Surrogate-model predictions

When Cu3Sn(100) deposited on Co2FeAl(110) is calculated with ML-estimated r2SCAN+rVV10, the work of separation is 3.31 J/m².